Machine-learning estimates for known or invented materials:

crystal; space group; functional; mean sound speed [km/s]
Ca4Ga3Co5; R-3m; ML-r²SCAN+rVV10; 3.10
CuGaGeP3; P1; ML-r²SCAN+rVV10; 3.40
Sr2BCuO6; C2/m; ML-r²SCAN; 2.98
CoAuSe4; P21/m; ML-r²SCAN; 2.26
Ti3Ni4In4; Pm; ML-r²SCAN; 2.90
Y2Ti2O5S2 (YTOS); I4/mmm; ML-r²SCAN; 4.36
CsRbMo3O10; P-1; ML-r²SCAN; 1.79
K2Ag(CBi)4; P21/c; ML-r²SCAN; 1.71
Cu7Ga4; P-6m2; ML-r²SCAN; 2.61
TiNb4Sb4S11; P21/m; ML-r²SCAN; 2.71
ordered BeSe0.75S0.25; R3m; ML-r²SCAN; 4.34
C10H6Br4Cl2HgSb2; P-4b2; ML-r²SCAN+rVV10; 1.65
Mg6RuIr; I4/mmm; ML-r²SCAN; 3.33
BaPd3Bi2; P6mm; ML-r²SCAN; 1.56
HfScTa2VAg9; I-42m; ML-r²SCAN; 2.31
SiTe28Ir4; Cm; ML-r²SCAN; 1.81